Neural-network predictions for possibly hypothetical materials:

crystal & symmetry & method & remark & result \\
\hline
Pm-3m PrMg(100) on P42/mnm MgF2(100) & - & ML-r2SCAN+rVV10 & this method failed a lab check & interfacial work of separation 0.72 J/m^2 \\
Lu2MgHfO6 & P21/c, #14 & ML-DFT-r2SCAN & - & ΔHf -3.65 eV/atom \\
interface between Zr3Ir and diamond(110) & - & ML-r2SCAN with HSE06 band edges & this method failed a lab check & Schottky barrier Φn 4.31 eV \\
Mn2ScCr3S8 & R-3m, #166 & ML-DFT-r2SCAN & - & average electron effective mass 0.97 m₀ \\